{"formula": "La14.4Hf11.7P8.2O65.6 glass", "xc": "ML-r²SCAN with HSE06's shift", "remark": "a learned potential made the glass; this method failed a lab check", "predicted Tauc-plot optical bandgap [eV]": 5.88}
{"formula": "Ba2CeN2", "sg": "C2/m", "xc": "ML-r²SCAN+rVV10", "ħω_p [eV]": 1.49}
{"formula": "CsAg3Li12Si4O16 (101)", "sg": "I4/m", "xc": "ML-r2SCAN", "specific surface energy [J/m2]": 0.71}
{"formula": "amorphous Ta0.7Dy0.3O2.2 on 4H-SiC", "xc": "ML-r²SCAN with hybrid band edges", "remark": "a learned potential made the glass; this method failed a lab check; 4f levels left out", "conduction band offset (Ta0.7Dy0.3O2.2 relative to 4H-SiC) [eV]": 0.32}
{"formula": "Sr5P9", "sg": "Fdd2", "xc": "ML-HSE06", "predicted electronic band gap [eV]": 0.08}
{"formula": "CrSn7O16", "sg": "C2", "xc": "ML-r2SCAN", "remark": "without LO-TO splitting", "ω_max(Γ) [cm^-1]": 767}
{"formula": "amorphous As88Hf12 oxide", "xc": "ML-r²SCAN with HSE06's shift", "remark": "a learned potential made the glass; this method failed a lab check", "predicted Tauc-plot optical bandgap [eV]": 4.54}
{"formula": "CsCaNdNb2S2O12", "sg": "C2/c", "case": "300 K", "xc": "ML-r2SCAN", "lattice contribution to thermal conductivity in the isotopically pure limit [W/(m K)]": 1.35}
{"formula": "SrNiMnO4", "sg": "P4322", "case": "(110) surface", "xc": "ML-r²SCAN+U", "ionization potential (IP) [eV]": 4.40}
{"formula": "CaSc3(BO3)4", "sg": "R32", "xc": "ML-r2SCAN", "formation energy per atom [eV/atom]": -3.11}
{"formula": "C16H4F10N4", "sg": "P-1", "xc": "ML-r²SCAN+rVV10", "formation energy per atom [eV/atom]": -0.54}
{"formula": "Sc5Sn3 on 3C-SiC(001)", "xc": "ML-r2SCAN", "interfacial energy [J/m2]": 1.64}